According to ML-DFT (r2SCAN), c-BN(110) contacted by HfC has a γ_int of 3.66 J/m^2. At the ML-DFT (r2SCAN) level, the largely disordered MoMg/a-HfO2 interface (remark: a learned potential made the glass) shows an unrelaxed interfacial separation energy per unit area of 2.71 J/m^2. According to ML-r²SCAN+rVV10, a (010)-oriented BeSi2Sb2 surface (F222) has a surface formation energy of 0.93 J/m^2. At the ML-r²SCAN with HSE06's shift level, melt-quenched amorphous Ge49Sb5Te20Se26 (at.%) (remark: a learned potential made the glass; this method failed a lab check) shows a predicted Tauc-plot optical bandgap of 0.50 eV. According to ML-DFT (r2SCAN), ScGa6BO12 (P1) has a modulus of rigidity (G) of 82 GPa. At the ML-DFT (r2SCAN) level, ordered Hg0.125Zn0.875Se (F-43m) shows an electronic part of the relative permittivity (εel) of 6.93. According to ML-r²SCAN+rVV10, P6/mmm La10Si8O3(10-10) on P21/m Ir4Si5(001) (remark: this method failed a lab check) has an interface separation energy of 2.64 J/m^2. At the ML-r²SCAN with hybrid band edges level, the a-Y0.7Al0.3O1.09N0.27–single-layer MoS2 interface (remark: a learned potential made the glass; this method failed a lab check) shows a conduction band offset (barrier for electrons) of 2.94 eV. At the ML-hybrid DFT (HSE06) level, GeSi11C12 (P-4m2) shows a predicted energy gap of 2.30 eV. At the ML-r²SCAN+rVV10 level, Rh(111) on TiO2-ended BaTiO3(001) (cubic perovskite structure) (remark: this method failed a lab check) shows a work of interfacial separation per unit area of 1.86 J/m^2. At the ML-DFT (r2SCAN) level, the (010) surface of Nd2Zr6W4C3N22 (P-1) (remark: 4f levels left out) shows an ionisation energy of 5.37 eV. At the ML-DFT (r2SCAN) level, Cr4SiPN2 (P-6m2) shows a predicted energy gap of 0.00 eV.